Machine-learning estimates, not calculations

| Formula | Symmetry | Case | Theory | Remark | Result |
|---|---|---|---|---|---|
| hexagonal SiC | P63mc | diffusion of the In_C-Vac_C complex, 4H, q=-1 | ML-r²SCAN | - | migration barrier 4.85 eV |
| wurtzite AlN | - | nearest-neighbor Vac_N–Al_i pair | ML-HSE | shallow levels aren't counted | charge-state transition level (+1/+2) referenced to the VBM 3.2 eV |
| monoclinic ZrO2 | P21/c | nearest-neighbor Nb_Zr–Ta_Zr pair | ML-HSE | shallow levels aren't counted | charge-state transition level (+1/+2) referenced to the VBM 3.63 eV |
| c-Si | - | nearest-neighbor Au_Si–Sn_Si pair | ML-estimated HSE | shallow levels aren't counted | charge-state transition level (-1/0) under the CBM 0.47 eV |
| CaF2 | Fm-3m | As migration by the interstitial mechanism, fluorite-type, charge +1 | estimated r²SCAN | - | migration barrier 1.14 eV |
| wurtzite ZnO | P63mc | Mg on Zn's site next to N on O's site | ML-HSE | - | binding energy of the complex (Mg_Zn^{×} + N_O′ -> (Mg_Zn–N_O)′, positive means attraction) -0.16 eV |
| monoclinic HfO2 | P21/c | nearest-neighbor Mg_Hf–Se_O pair | estimated HSE | shallow levels aren't counted | charge-state transition level (+2/+4) referenced to the VBM 1.25 eV |
| monoclinic ordered Hf0.5Zr0.5O2 | Pc | nearest-neighbor B_Zr–Cu_Zr pair, ordered alloy structure | surrogate HSE | - | binding energy of the complex (B_Zr^{•} + Cu_Zr^{×} -> (B_Zr–Cu_Zr)^{•}, positive means attraction) 1.4 eV |
| cubic ZnSe | F-43m | migration of the Ge interstitial, zinc-blende, q=0 | estimated HSE | - | migration barrier 0.62 eV |
| 2H-MoS2 | - | nearest-neighbor Na_Mo–Vac_Mo pair | surrogate HSE | shallow levels aren't counted | charge-state transition level (-2/-1) referenced to the VBM 0.72 eV |
| monoclinic ZnGaInO4 | P2/m | nearest-neighbor Ge_Ga–Vac_Zn pair, ordered alloy structure | surrogate HSE | shallow levels aren't counted | charge-state transition level (-1/+2) referenced to the VBM 0.84 eV |
| alpha-GaN | - | nearest-neighbor La_Ga–Mg_Ga pair | estimated HSE | - | binding energy of the complex (La_Ga^{×} + Mg_Ga′ -> (La_Ga–Mg_Ga)′, positive means attraction) 0.04 eV |
| tetragonal TiO2 | I41/amd | migration of the Mn interstitial, anatase, q=+2 | estimated r²SCAN | - | migration barrier 0.82 eV |
| tetragonal SnO | P4/nmm | migration of the Mo interstitial, tetragonal, q=0 | surrogate r²SCAN | - | migration barrier 1.14 eV |
| tetragonal ZrSiO4 | I41/amd | nearest-neighbor As_Zr–P_Si pair | ML-predicted HSE | - | binding energy of the complex (p-type limit, EF = Ev, positive means attraction) -0.08 eV |
| beta-Ga2O3 | C2/m | I on O's site next to a vacancy of Ga | ML-predicted HSE | - | binding energy of the complex (Fermi level at the host's own trapped hole's level, positive means attraction) 4.34 eV |
| alpha-quartz SiO2 | P3221 | nearest-neighbor B_Si–Se_O pair | ML-predicted HSE | - | binding energy of the complex (neutral pair from neutral constituents, positive means attraction) 2.38 eV |
| alpha-Al2O3 | R-3c | nearest-neighbor Ca_Al–I_O pair | ML-estimated HSE | shallow levels aren't counted | charge-state transition level (-2/0) referenced to the VBM 7.69 eV |
| cubic NiSi2 | Fm-3m | diffusion of the La_Ni-Vac_Ni complex, fluorite-type | surrogate r²SCAN | - | migration barrier 3.35 eV |
| cubic BAs | F-43m | nearest-neighbor B_i–Fe_i pair | ML-predicted HSE | - | binding energy of the complex (B_i^{•} + Fe_i^{×} -> (B_i–Fe_i)^{•}, positive means attraction) 1.38 eV |
| zinc blende GaAs | - | nearest-neighbor P_Ga–Te_As pair | surrogate HSE | - | binding energy of the complex (neutral pair from neutral constituents, positive means attraction) 0.62 eV |
| tetragonal HfSiO4 | I41/amd | nearest-neighbor Ga_Hf–K_i pair | estimated HSE | - | binding energy of the complex (neutral pair from neutral constituents, positive means attraction) 7.28 eV |
| cubic Sc2O3 | - | nearest-neighbor Al_Sc–Ni_i pair | surrogate HSE | - | binding energy of the complex (Al_Sc^{×} + Ni_i^{×} -> (Al_Sc–Ni_i)^{×}, positive means attraction) 0.6 eV |
| quartz-type GeO2 | - | nearest-neighbor Ca_Ge–Y_Ge pair | ML-predicted HSE | - | binding energy of the complex (n-type limit, EF = Ec, positive means attraction) -1.18 eV |
| ceria (CeO2) | - | nearest-neighbor F_O–Vac_Ce pair | ML-estimated HSE | - | binding energy of the complex (F_O^{•} + Vac_Ce′′ -> (F_O–Vac_Ce)′, positive means attraction) 0.73 eV |
| bixbyite In2O3 | Ia-3 | nearest-neighbor Cl_O–N_O pair | surrogate HSE | - | binding energy of the complex (EF = Ev + Eg/2, positive means attraction) -0.32 eV |
| diamond-cubic Ge | Fd-3m | nearest-neighbor Te_Ge–Li_i pair | ML-estimated HSE | - | binding energy of the complex (Te_Ge^{••} + Li_i^{•} + 2 e⁻ -> (Te_Ge–Li_i)^{•}, positive means attraction) 0.06 eV |
| trigonal La2O3 | P-3m1 | diffusion of the Cu_La-Vac_La complex, hexagonal, q=-5 | estimated r²SCAN | - | migration barrier 1.36 eV |
| wurtzite BeO | - | nearest-neighbor As_O–P_Be pair | ML-estimated HSE | shallow levels aren't counted | charge-state transition level (-4/-2) referenced to the VBM 8.82 eV |
| ZnTe (zinc telluride) | - | boron on the zinc site next to a hydrogen interstitial | estimated HSE | shallow levels aren't counted | charge-state transition level (0/+2) referenced to the VBM 0.57 eV |
| rock salt MgO | - | nearest-neighbor Mn_Mg–Vac_O pair | ML-predicted HSE | - | binding energy of the complex (Mn_Mg^{×} + Vac_O^{×} -> (Mn_Mg–Vac_O)^{×}, positive means attraction) 0.37 eV |
| cubic GaP | F-43m | migration of the Sb interstitial, zinc-blende, q=+3 | estimated r²SCAN | - | migration barrier 1.63 eV |